Machine-learning estimates, not calculations

When the Al(Hf)-Sr(Hf) complex in m-HfO2 is calculated with estimated HSE06, the E_bind (positive = bound) for neutral pair from neutral constituents is 1.73 eV.